Output of a DFT surrogate for materials that may not exist.

| Compound | Space group | Case | Method | Remark | Transition level above valence band (+1/0) [eV] |
|---|---|---|---|---|---|
| Na3LiHf2Se6 (sodium lithium hafnium selenide) | No. 12 | Zn-on-Li substitution | ML-r2SCAN+rVV10 with HSE06 band edges | further charges may be stable | 2.03 |
| LiBaAs (lithium barium arsenide) | No. 187 | native Li interstitial | ML-DD-RSH-CAM | further charges may be stable | 1.10 |
| cotunnite-type CaF2 | - | Ce-on-Ca substitution | ML-r2SCAN with HSE06 band edges | further charges may be stable | 7.92 |
| InGa2C3 (indium gallium carbide) | No. 36 | native Ga interstitial | ML-r2SCAN with HSE06 band edges | further charges may be stable | 1.46 |
| Ag3AsS4 | No. 31 | Se-on-As substitution | ML-r2SCAN with HSE06 band edges | further charges may be stable | 0.88 |
| CsAgO (cesium silver oxide) | No. 139 | Sr-on-Ag substitution | ML-r2SCAN+rVV10 with HSE06 band edges | further charges may be stable | 2.35 |
| Li3SbO4 | No. 13 | C-on-O substitution | ML-r2SCAN with HSE06 band edges | further charges may be stable | 2.86 |
| Cs3SiSe3 | No. 12 | native Se interstitial | ML-DFT-HSE06 | further charges may be stable | 0.35 |
| MnMoO4 (manganese molybdenum oxide) | No. 62 | F-on-O substitution | ML-r2SCAN with HSE06 band edges | further charges may be stable | 2.42 |
| SrBeGeO4 | No. 9 | F-on-O substitution | ML-r2SCAN with HSE06 band edges | further charges may be stable | 4.13 |
| Ga2O3 | Imm2 | F on O's site | ML-r2SCAN with HSE06 band edges | further charges may be stable | 3.75 |
| c-BN | - | native B interstitial | ML-r2SCAN with HSE06 band edges | further charges may be stable | 3.57 |
| LaY7O12 (lanthanum yttrium oxide) | No. 15 | Zr-on-La substitution | ML-DFT-HSE06 | further charges may be stable | 4.93 |
| Ca3Cu2Zn2As4 | P-3m1 | Mg on Cu's site | ML-DFT-HSE06 | further charges may be stable | 0.64 |
| SrCa2Te3 (strontium calcium telluride) | No. 164 | vacant Te site | ML-r2SCAN+rVV10 with HSE06 band edges | further charges may be stable | 1.90 |
| LaMgAsO | No. 129 | Zr-on-La substitution | ML-DFT-HSE06 | further charges may be stable | 1.62 |
| Mg2SiO4 | No. 14 | native O interstitial | ML-r2SCAN with HSE06 band edges | further charges may be stable | 1.04 |
| BaB2S4 | No. 14 | S antisite on the B site | ML-DFT-HSE06 | further charges may be stable | 0.94 |
| antiperovskite K3OI | - | N-on-O substitution | ML-r2SCAN+rVV10 with HSE06 band edges | further charges may be stable | 0.91 |
| Sr3AlSb3 (strontium aluminum antimonide) | No. 64 | Si-on-Al substitution | ML-r2SCAN+rVV10 with HSE06 band edges | further charges may be stable | 0.92 |
| K2MgHfSe4 (potassium magnesium hafnium selenide) | No. 10 | vacant Se site | ML-DD-RSH-CAM | further charges may be stable | 2.24 |
| C10H6CdN12 | No. 141 | Cd antisite on the N site | ML-DFT-HSE06 | further charges may be stable | 2.74 |
| Hf3GeO8 | No. 121 | native O interstitial | ML-r2SCAN with HSE06 band edges | further charges may be stable | 1.01 |
| Nb2Ni3Se8 (niobium nickel selenide) | No. 55 | vacant Se site | ML-DFT-HSE06 | further charges may be stable | 0.43 |